Machine-learning estimates for real and hypothetical materials.

Calculations on CaRhTaO5 (C2/c) with ML-hybrid DFT (HSE06) yield an electronic permittivity of 4.8.

Calculations on SrBiSe2F (P4/nmm) with ML-r2SCAN+rVV10 yield a mean electron mass of 0.16 m_e.

With an ML model of a dielectric-dependent hybrid + SOC, we obtain for the β-Al1.25In0.25Ga0.5O3–β-Al0.5In0.25Ga1.25O3 heterointerface, pseudomorphic on β-AlIn0.5Ga0.5O3(001) (remark: this method failed a lab check) a hole barrier from the first layer into the second of -0.3 eV.

Calculations on the Ca2Ta2O7(001) surface (C2/m) (from the bulk band edges) with ML-hybrid DFT (HSE06) yield an ionization energy of 8.7 eV.

With ML-r2SCAN+rVV10, we obtain for the CsAgTiO3(110) surface (P2_1/m) a surface energy of 0.5 J/m2.

With ML-r2SCAN, quasi-harmonic to first order, we obtain for Cs6Nb5N5 (P-31m) a mean linear thermal expansion at 300 K by r2SCAN of 18 10⁻⁶/K.

With ML-r2SCAN with HSE06 band edges, we obtain for an As substitutional on S in IrPS (P2_13) (at the chemical potential limit most favorable to the defect) (remark: further charges may be stable) a formation energy with Fermi level in mid gap of 0.6 eV.

With ML-HSE06 + SOC, we obtain for In0.5Ga0.5P/HgS on Zn0.9375Cd0.0625Se(110) (remark: this method failed a lab check) a hole barrier from the first layer into the second of 0.0 eV.

Calculations on ScRuPtGe (F-43m) with ML-DFT (r2SCAN) yield a shear modulus of 37 GPa.

With ML-r2SCAN+rVV10 with HSE06 band edges, we obtain for Cu(001) on LiYF4(101) (scheelite structure) an electron barrier of 4.0 eV.

With ML-r2SCAN with HSE06 band edges, we obtain for a CuSe2/BeTe(110) Schottky junction (remark: this method failed a lab check) an electron barrier of 2.0 eV.

With ML-HSEsol, we obtain for Be8Ge2Te3N6 (P2_1/c) an energy of formation of -0.8 eV/atom.

Calculations on the Y7As2Se2(010) surface (Imm2) with ML-RPBE yield an adsorption energy of H by RPBE of -1.1 eV.

Calculations on Ni3Mo2N4 (P-31m) with ML-DFT (r2SCAN) yield a bulk modulus of 275 GPa.

Calculations on Al on Si's site in Cu2HgSiSe2S2 (Fmm2) with ML-hybrid DFT (HSE06) (remark: further charges may be stable) yield a transition level above valence band (0/-1) of 0.0 eV.

With ML-DFT (PBEsol), we obtain for the Ti4Hf6Ga2N5(203) surface (C2/m) a surface energy of 2.1 J/m2.

Calculations on glassy Al0.45Zr0.28La0.27O1.34N0.2 with ML-DFT (r2SCAN) (remark: a learned potential made the glass) yield a static dielectric constant of 18.

With ML-r2SCAN+rVV10, we obtain for C17H17BrO2 (P-1) an energy of formation of -0.1 eV/atom.

Calculations on amorphous Ge37S42Te21 with ML-r2SCAN+rVV10 (remark: a learned potential made the glass) yield a formation energy of -0.1 eV/atom.

With ML-r2SCAN with HSE06 band edges, we obtain for an As substitutional on Si in AlSi3C3N (Ama2) (remark: further charges may be stable) a transition level above valence band (+1/0) of 2.6 eV.

With ML-r2SCAN with HSE06 band edges, we obtain for a W self-interstitial in Nb2W2O11 (C2/m) (at the chemical potential limit most favorable to the defect) (remark: further charges may be stable) a formation energy with Fermi level in mid gap of -2.5 eV.

With ML-r2SCAN+rVV10 with HSE06 band edges, we obtain for the interface between Sn(100) and delafossite-type CuAlO2(01−12) an electron barrier of 1.6 eV.

With ML-r2SCAN on a learned potential's paths, we obtain for O vacancy migration in RaTiO3 (R3m) (ion charge: -2, path: the easiest) a migration barrier of 0.6 eV.

Calculations on CrRu5Al4 (P4/mmm) with ML-DFT (r2SCAN) yield a plasma frequency of 5.2 eV.

With ML-DFT (r2SCAN), we obtain for ScAuIn2 (P4/mmm) a plasma frequency of 5.7 eV.

With ML-DFT (r2SCAN), we obtain for Ge and Co on each other's sites in SmCo2Ge2 (P4/nmm) (charge: 0) an energy to exchange two nearby atoms of 1.4 eV.

Calculations on Na3SI (Pnma) with ML-r2SCAN+rVV10 yield an energy of formation of -1.3 eV/atom.

Calculations on a-HfO2 covered by largely disordered Os3Ca, with 7 interfacial O atoms per nm² with ML-DFT (r2SCAN) (remark: a learned potential made the glass) yield a unrelaxed work of separation of 3.1 J/m².

With ML-r2SCAN+rVV10, we obtain for CsLaS2 (R-3m) a mean electron mass of 0.6 m_e.

Calculations on BaTi2O4 (P2/c) with ML-r2SCAN+U yield an estimated band gap of 1.0 eV.

With ML-r2SCAN+rVV10, we obtain for In2Sn5Sb3Te6 (Pm) a shear modulus of 17 GPa.

Calculations on the β-Al1.25In0.5Ga0.25O3–β-In0.5Al0.5GaO3 heterointerface, pseudomorphic on β-Ga2O3(001) with an ML model of a dielectric-dependent hybrid + SOC (remark: this method failed a lab check) yield an electron barrier from the first layer into the second of -0.5 eV.